Surrogate-model predictions

## Hf0.5Zr0.5O2 in hafnia's polar orthorhombic form, with Hf and Zr in alternate (001) planes, Mg_Zr substitutional defect in the first coordination shell of Si on the Zr sublattice
estimated HSE06 results
binding energy with the Fermi level at the host's own trapped hole's level: 0.75 eV

## zinc-blende ZnS [F-43m], P_Zn-F_i complex
estimated HSE06 results
fixed-charge binding energy (q = +1): 0.48 eV